Values estimated by a neural network for real and hypothetical materials

compound  space group  case  functional  remark  result
AuPtZn  I4mm, #107  -  ML-DFT-r2SCAN  -  estimated E_g 0.00 eV
Co2GeO4  Pnma, #62  Co/Ge site exchange, charge: 0  ML-r2SCAN+U  -  swap energy ΔE_swap for two nearby atoms 2.33 eV
NaF (100) on a CuGaS2 (101) substrate, fit 2  -  -  ML-r2SCAN+rVV10  this method failed a lab check  work per unit area to separate the interface into two free surfaces 0.26 J/m2
ZnCd2Te2Se(11-1)  C2, #5  -  ML-DFT-r2SCAN  -  specific surface energy 0.31 J/m2
NbGe5  P21/c, #14  -  ML-DFT-r2SCAN  -  heat of formation -0.01 eV per atom
YRh5/6H-SiC (0001) stack  -  -  ML-DFT-r2SCAN  -  specific interface energy γ_i -0.44 J/m2
rhombohedral Ga2O3 (01-12)/MgAl2C2 (0001) heterointerface  -  -  ML-r2SCAN+rVV10 with HSE06 band edges  -  valence band offset E_v(film) − E_v(substrate) -3.40 eV
PdVHf2  P4/mmm, #123  -  ML-DFT-r2SCAN  -  estimated E_g 0.00 eV
ZrO2  P21/c  interstitial Zr, in the growth that favours it most  ML-r2SCAN with HSE06 band edges  further charges may be stable  defect formation enthalpy with the Fermi energy at midgap 0.15 eV
Sn4ZnMg5  P4/mmm, #123  -  ML-DFT-r2SCAN  -  plasma energy 8.89 eV
Al  Im-3m  dilute W solute  ML-DFT-r2SCAN  -  E_sol relative to the pure solute element 0.05 eV
InYTe2  R3m, #160  tellurium vacancy defect  ML-r2SCAN+rVV10 with HSE06 band edges  further charges may be stable  (+1/0) donor level above the valence band 0.11 eV
Gd2CaNaC2Cl4O6  P-1, #2  -  ML-DFT-r2SCAN  -  electron effective mass 37 mₑ
RhLa3Rb9F21  Cmc21, #36  -  ML-DFT-r2SCAN  -  effective mass (holes) 48 mₑ
Ba/AlGaAs2 (001) stack  -  -  ML-DFT-r2SCAN  -  specific interface energy γ_i -1.98 J/m2
AcCsTe2(0001)  P63/mmc, #194  -  ML-r2SCAN+rVV10  -  VBM depth below vacuum 2.22 eV
LaY3Bi4O12  Cc  -  ML-GW (G₀W₀@r2SCAN)  -  estimated E_g 4.10 eV
non-crystalline Si0.68Ge0.32O1.172N0.552  -  -  ML-r2SCAN with HSE06's shift  a learned potential made the glass; this method failed a lab check  estimated Tauc gap energy E_T 4.48 eV
a-Ni42Ti51Cu7  -  -  ML-DFT-r2SCAN  a learned potential made the glass  mass per unit volume 6.48 g/cm^3
In2LiAsSe2  I-4m2, #119  -  ML-r2SCAN+rVV10  -  estimated E_g 1.01 eV
Ti3InN (110)/Ag3PS4 (010)  -  -  ML-r2SCAN+rVV10 with HSE06 band edges  this method failed a lab check  n-SBH 1.29 eV
Bi4SiSe7(0001)  P-3m1, #164  -  an ML model of the study of adsorption in HSE06 (starting from r2SCAN's structures)  -  COOH adsorption energy (HSE06) 0.42 eV
non-crystalline Si0.78Sr0.22O1.454N0.217  -  -  ML-r2SCAN+rVV10  a learned potential made the glass  formation energy relative to the pure elements -2.79 eV per atom
amorphous Al0.7Zr0.3O1.2N0.3 on GaN  -  -  ML-r2SCAN with hybrid band edges  a learned potential made the glass; this method failed a lab check  conduction band offset (CBO, the insulator relative to the semiconductor) 1.70 eV
amorphous Hf56Pd23Nb21 oxide  -  -  ML-r2SCAN+rVV10  a learned potential made the glass  formation energy relative to the pure elements -3.03 eV per atom
crystalline Ba3WN4 gate on a-ZrO2  -  -  ML-DFT-r2SCAN  a learned potential made the glass  unrelaxed interfacial separation energy per unit area 2.40 J/m2
amorphous Ge32Sn7Ga5Se42Te14  -  -  ML-r2SCAN+D3  a learned potential made the glass  energy of formation (E_form) -0.18 eV per atom
Rh3SrSi2  P63/mmc, #194  -  ML-DFT-r2SCAN  -  shear modulus 71 GPa
PtAl (100) on a fcc Co (100) substrate  -  -  ML-r2SCAN+rVV10  this method failed a lab check  work per unit area to separate the interface into two free surfaces 3.38 J/m2
monoclinic MoO2 (10-1)/Li3NbO4 (110)  -  -  ML-r2SCAN+rVV10 with HSE06 band edges  this method failed a lab check  n-SBH 2.61 eV
SrTiO3/SrSnO3, coherently strained to (001)-oriented BaSnO3  -  -  an ML model of a dielectric-dependent hybrid + SOC  this method failed a lab check  conduction band offset E_c(second layer) − E_c(first layer) -0.12 eV
La3TiSb5  P63/mcm  (10-11) surface  ML-r2SCAN+rVV10  -  work function Φ 3.91 eV